ML-r2SCAN meta-GGA gives MnZr6Sn (Pm-3, #200) an optical dielectric constant (real part, 633 nm) of -8.8.
ML-r²SCAN+U+rVV10 shifted to the HSE06 gap predicts that PuMnVCd2I12 (P-31m, #162) has a refractive index at 589 nm for light polarized along c of 2.35.
ML-HSE06 hybrid DFT gives CaZn4O5 (P3m1) an optical reflectivity at photon energies below Eg of 0.099.
ML-r²SCAN with HSE06 band edges gives La_Ca in calcium metaphosphate (Cc, #9) (remark: further charges may be stable) a trap depth Ec − Et (1+/0) of 1.93 eV.
ML-r²SCAN+rVV10 shifted to the HSE06 gap predicts that ScIn3SBr7 (Pmmn, #59) has a direct optical absorption onset E_onset at 1 μm⁻¹ of 2.17 eV.
ML-r2SCAN meta-GGA gives Zr6Cu3SiTcO19 (C2, #5) a theoretical density of 5.67 g cm⁻³.
ML-r2SCAN meta-GGA predicts that strontium metavanadate (Pnma, #62) has an E_ZPE of 73.3 meV/atom.
ML-r2SCAN meta-GGA predicts that Na4Fe3O6 (C2/m, #12) has a magnetization of 0.003 T.
ML-r2SCAN meta-GGA gives Zn6In9Ga10Cu5 (Ibam, #72) an optical dielectric constant (real part, 633 nm) of -34.6.
ML-r²SCAN+U gives BaV3O8 (P21/m, #11) (evaluated at temperature T = 300 K) a κL at 100 nm grain size of 1.11 W m⁻¹ K⁻¹.
ML-r2SCAN meta-GGA predicts that Sr4Sc3AlO10 (P-1) has a theoretical density of 4.55 g cm⁻³.
ML-r2SCAN meta-GGA predicts that Cu3NiTe4 (Pmn21, #31) has a theoretical density of 6.65 g cm⁻³.
ML-r2SCAN meta-GGA predicts that LiBa2Zn (R3m) has a cohesive energy (E_coh) of 1.87 eV atom⁻¹.
ML-r2SCAN meta-GGA predicts that a (010)-oriented surface of yttrium hafnate (C2/m, #12) has an estimated Eg,surf of 4.32 eV.
ML-r2SCAN meta-GGA predicts that LiBa2Pd (P63/mmc, #194) has a minimum Drude plasma frequency over polarization directions of 2.31 eV.
ML-r²SCAN+rVV10 gives Ca3Ge2PtSe4S2 (C2, #5) a Debye temperature from the mean lattice vibrational frequency of 316 K.
ML-r²SCAN shifted to the HSE06 gap predicts that LuH(CO3)2 (C2/c, #15) has an ideal solar cell efficiency η (thickness L = 0.5 μm, direct absorption) of 0.0 %.
ML-r2SCAN meta-GGA gives MgZnCoO4 (Imma, #74) a stiffness matrix element C12 of 94 GPa.
ML-r2SCAN meta-GGA predicts that Y16Mg3Zn4Pt (Cm) has a density of states at the Fermi energy of 0.78 per eV per atom.
ML-r²SCAN+rVV10 gives Sc4C2SCl (R-3m, #166) a Poisson's ratio ν of 0.210.
ML-r2SCAN meta-GGA gives La3GaSi7Ir3Pd4 (R3, #146) a stiffness matrix element C44 of 61.9 GPa.
ML-HSE06 hybrid DFT predicts that PtPo7O16 (C2, #5) has an estimated Eg^dir of 3.20 eV.
ML-r2SCAN meta-GGA predicts that Y3Pt8Au (R3m, #160) has a density of states at the Fermi energy of 0.578 per eV per atom.
ML-r²SCAN+rVV10 predicts that SrLaCuBi2 (P21/c) has a cohesive energy (E_coh) of 3.95 eV atom⁻¹.
ML-r²SCAN+rVV10 gives H2PdCl4 (P4/mmm, #123) an energy offset of the second conduction band from the first of 2.37 eV.
ML-r2SCAN meta-GGA gives CrPtTeO6 (P-31c) an average phonon frequency of 411 1/cm.
ML-r²SCAN+rVV10 predicts that calcium arsenide (I-42d, #122) has an estimated volume deformation potential of the band gap aV of 0.97 eV.
ML-r2SCAN meta-GGA gives Nb4Pd2Ga5 (P2/m, #10) a stiffness matrix element C44 of 85.6 GPa.
ML-r2SCAN meta-GGA gives Ca4Pd3Pt (P4/mmm, #123) a max. plasma freq. of 3.94 eV.
ML-r2SCAN meta-GGA gives Hf5Ta4TlTe2P2 (P-6m2, #187) a fraction of incident sunlight absorbed by an opaque specimen of 46.2 %.
ML-r2SCAN meta-GGA predicts that Sr3Pd2Ag2 (Cmmm, #65) has an absorptive part of the interband relative permittivity at 5 eV of 3.17.
ML-r²SCAN + SOC gives C7H8Cl3N4OOs (P-1, #2) an Eg (r2SCAN+SOC) of 1.31 eV.